Estimates, from a fitted model

# ML-estimated unit-cell parameter c [Å]; ML-estimated formation energy [eV/atom]
NaAuC2N2 (R-3) is 10.50 0.09
Ca3P6N8O6 (P-3) is 6.37 -1.78
PbIN (P4/nmm) is 9.34 0.02
RbNbSe2 (P6_3/mmc) is 17.02 -1.16
LaGeIn (P-62m) is 9.77 -0.69
La3Li0.243Ag0.567SnS7 (P6_3) is 6.39 -1.80
Y2FeB8 (P4/mmm) is 5.38 -0.60
Nb3Cd3AgF20 (P63/m) is 10.56 -2.82
Er5Fe2Al (I4/mcm) is 8.76 -0.22
ZrSn2(CN)6 (P-3) is 8.38 0.10
Sr2Cd3Ag9P7 (P-6) is 5.67 -0.29
TiCo6Ge6 (P6/mmm) is 6.93 -0.30
AgGa0.4In0.6Te2 (I-4) is 12.60 -0.31
Ti4MgSi3 (P6_3/mmc) is 6.79 -0.65
RbKSO4 (P63) is 9.07 -2.12
Ba25P33Pd49 (P-6m2) is 7.95 -0.91
Ba3ErNi2O9 (P6_3/mmc) is 13.77 -2.38
Ta0.4Ti0.6Se2 (P-3m1) is 8.72 -1.09
Eu2Ba2PI3F18 (P63/mmc) is 11.37 -3.03
MgTi2CuO6 (R-3) is 14.51 -2.80
I2VRh5B2 (P4/mbm) is 5.79 -0.42
TbTiP (P4/nmm) is 9.65 -1.21
MnAgBO3 (P-6) is 5.46 -1.87
YFeLi4Ge2 (R-3m) is 9.12 -0.45
HgGaS2 (P4/nmm) is 10.20 -0.60
La9Dy26Ru8 (P4/mbm) is 9.25 -0.27
Sb16Bi9Cl3 (P6_3/m) is 11.98 -0.14
Cs4SrSn3O9 (R3) is 15.12 -2.04
TbAg2Au9 (P6_3/mmc) is 7.20 -0.25
Ba4Na5H4Ru5NO17 (I-4m2) is 10.75 -1.72
Nd4FeSe6O (P63mc) is 6.36 -2.08
GdGa1.96Rh0.04 (P6/mmm) is 4.592 -0.69